Machine-learning estimates, not calculations

crystal	symmetry	system	theory	remark	result
Si	-	Co interstitial defect next to a Mn interstitial defect	ML-predicted HSE06 hybrid DFT	-	pair binding energy for ($\mathrm{Co_{i}}$-$\mathrm{Mn_{i}}$)$^{•}$ from $\mathrm{Co_{i}}^{•}$ + $\mathrm{Mn_{i}}^{×}$ (energy cost of separating the pair) 0.47 eV
bulk 2H-MoS$_{2}$	P6$_{3}$/mmc	$\mathrm{Ca_{i}}$ diffusion, charge state +2	ML-HSE06 hybrid DFT	-	migration barrier 1.35 eV
tungstenite (WS$_{2}$)	P6$_{3}$/mmc	substitutional Cl on the S site next to substitutional Si on the S site	ML-predicted HSE06 hybrid DFT	-	pair binding energy for ($\mathrm{Cl_{S}}$-$\mathrm{Si_{S}}$)$^{×}$ from $\mathrm{Cl_{S}}^{•}$ + $\mathrm{Si_{S}}$′ (energy cost of separating the pair) 0.66 eV
zinc blende Si$_{0.5}$Ge$_{0.5}$	-	substitutional In on the Ge site next to substitutional Se on the Ge site, an ordered alloy	ML-HSE06 hybrid DFT	shallow levels aren't counted	(+1/0) level relative to the valence band maximum 0.94 eV
InGaZnO$_{4}$	P2/m	substitutional Ca on the Zn site next to substitutional Li on the Zn site, an ordered alloy	ML-HSE06 hybrid DFT	-	pair binding energy for E$_{F}$ = E$_{v}$ + E$_{g}$/2 (energy cost of separating the pair) 0.08 eV
HfO$_{2}$	Pca2$_{1}$	substitutional Re on the Hf site next to a Li interstitial defect	estimated HSE06 hybrid DFT	-	pair binding energy for ($\mathrm{Re_{Hf}}$-$\mathrm{Li_{i}}$)$^{••}$ from $\mathrm{Re_{Hf}}^{•}$ + $\mathrm{Li_{i}}^{•}$ (energy cost of separating the pair) 0.05 eV
sapphire (Al$_{2}$O$_{3}$)	-	substitutional Ge on the Al site next to substitutional Sb on the Al site	ML-predicted HSE06 hybrid DFT	-	pair binding energy for neutral pair from neutral constituents (energy cost of separating the pair) 0.46 eV
GeO2	P3121	Cr migration by the interstitial mechanism, α-quartz, charge +4	surrogate HSE06 hybrid DFT	-	migration barrier 1.12 eV
SrTiO3	I4/mcm	F migration by the interstitial mechanism, tetragonal, charge +1	ML-predicted r2SCAN meta-GGA	-	migration barrier 1.86 eV
MgO	-	substitutional N on the O site next to a Ni interstitial defect	ML-predicted HSE06 hybrid DFT	shallow levels aren't counted	(+1/0) level relative to the valence band maximum 2.92 eV
InP	-	substitutional Ag on the In site next to substitutional Ba on the In site	ML-estimated HSE06 hybrid DFT	shallow levels aren't counted	acceptor ionization energy (0/-1) 0.32 eV
4H-SiC	P6$_{3}$mc	substitutional As on the Si site next to substitutional Mg on the Si site	surrogate HSE06 hybrid DFT	-	pair binding energy for ($\mathrm{As_{Si}}$-$\mathrm{Mg_{Si}}$)$^{×}$ from $\mathrm{As_{Si}}^{•}$ + $\mathrm{Mg_{Si}}$′ (energy cost of separating the pair) 0.55 eV
ZnO	-	substitutional S on the O site next to substitutional Sn on the Zn site	estimated HSE06 hybrid DFT	-	pair binding energy for E$_{F}$ = E$_{v}$ + E$_{g}$/2 (energy cost of separating the pair) -0.03 eV
bixbyite In2O3	Ia-3	Ca on In's site next to a vacancy of In	ML-estimated HSE06 hybrid DFT	shallow levels aren't counted	(-1/-4) level's depth below the conduction band minimum 0.01 eV
cubic diamond (C)	-	substitutional Be atom next to a Fe interstitial defect	surrogate HSE06 hybrid DFT	-	pair binding energy for E$_{F}$ = E$_{v}$ + E$_{g}$/2 (energy cost of separating the pair) 3.79 eV
cubic Y2O3	Ia-3	Ca on Y's site next to Mg on Y's site	ML-HSE06 hybrid DFT	-	pair binding energy for neutral pair from neutral constituents (energy cost of separating the pair) 0.94 eV
hexagonal La2O3	P-3m1	N on O's site next to N on O's site	estimated HSE06 hybrid DFT	-	pair binding energy for ($\mathrm{N_{O}}$-$\mathrm{N_{O}}$)′′ from $\mathrm{N_{O}}$′ + $\mathrm{N_{O}}$′ (energy cost of separating the pair) -0.15 eV
AlN	-	substitutional As on the N site next to substitutional Sn on the Al site	estimated HSE06 hybrid DFT	-	pair binding energy for E$_{F}$ = E$_{v}$ + E$_{g}$/2 (energy cost of separating the pair) 0.24 eV
β-Si$_{3}$N$_{4}$	-	substitutional Hf on the Si site next to substitutional In on the Si site	ML-estimated HSE06 hybrid DFT	shallow levels aren't counted	(-2/-3) level relative to the valence band maximum 5.33 eV
α-quartz SiO$_{2}$	P3$_{2}$21	substitutional B on the Si site next to substitutional Hf on the Si site	surrogate HSE06 hybrid DFT	shallow levels aren't counted	acceptor ionization energy (0/-1) 2.1 eV
rutile TiO2	P42/mnm	Zn on Ti's site next to Zn on Ti's site	estimated HSE06 hybrid DFT	shallow levels aren't counted	(+1/0) level relative to the valence band maximum 0.2 eV
h-BN	P63/mmc	Sc on B's site next to interstitial Cu	estimated HSE06 hybrid DFT	-	pair binding energy for neutral pair from neutral constituents (energy cost of separating the pair) 1.65 eV
monoclinic ZrO$_{2}$	P2$_{1}$/c	substitutional As on the Zr site next to substitutional In on the Zr site	ML-estimated HSE06 hybrid DFT	-	pair binding energy for ($\mathrm{As_{Zr}}$-$\mathrm{In_{Zr}}$)′′′′ from $\mathrm{As_{Zr}}$′′′ + $\mathrm{In_{Zr}}$′ (energy cost of separating the pair) -0.28 eV
cuprite (Cu$_{2}$O)	-	substitutional As on the Cu site next to a H interstitial defect	surrogate HSE06 hybrid DFT	-	pair binding energy for p-type limit, E$_{F}$ = E$_{v}$ (energy cost of separating the pair) -0.12 eV
sinoite (Si$_{2}$N$_{2}$O)	-	substitutional Cu on the Si site next to substitutional F on the O site	ML-HSE06 hybrid DFT	-	pair binding energy for ($\mathrm{Cu_{Si}}$-$\mathrm{F_{O}}$)′′′′ from $\mathrm{Cu_{Si}}$′′′ + $\mathrm{F_{O}}$′ (energy cost of separating the pair) -0.86 eV
ordered Hf$_{0.5}$Zr$_{0.5}$O$_{2}$	Pc	substitutional Cd on the Zr site next to a Mn interstitial defect, an ordered alloy	ML-HSE06 hybrid DFT	-	pair binding energy for ($\mathrm{Cd_{Zr}}$-$\mathrm{Mn_{i}}$)$^{•}$ from $\mathrm{Cd_{Zr}}$′′ + $\mathrm{Mn_{i}}^{•••}$ (energy cost of separating the pair) 1.93 eV
wurtzite BeO	P6$_{3}$mc	$\mathrm{Ti_{i}}$ diffusion, charge state +2	estimated r2SCAN meta-GGA	-	migration barrier 1.51 eV
β-Ga2O3	C2/m	In on Ga's site next to Mo on Ga's site	surrogate HSE06 hybrid DFT	shallow levels aren't counted	(+3/+2) level relative to the valence band maximum 1.31 eV
zinc-blende GaAs	F-43m	Sr on Ga's site next to interstitial N	ML-HSE06 hybrid DFT	shallow levels aren't counted	(-1/-2) level relative to the valence band maximum 1.12 eV
Ru	P63/mmc	C migration by the vacancy mechanism, hcp, on Ru's site, paired with a vacancy of Ru	ML-predicted r2SCAN meta-GGA	-	migration barrier 1.59 eV
zinc blende ZnS	F-43m	$\mathrm{Cu_{i}}$ diffusion, charge state +2	ML-predicted HSE06 hybrid DFT	-	migration barrier 0.48 eV